Estimated by a model fitted to DFT

Within ML-estimated r2SCAN+rVV10, P6222 NbGe2(10-11) on P6/mmm TiB2(10-11) is found to have a work per unit area to separate the interface into two free surfaces of 2.7 J/m2.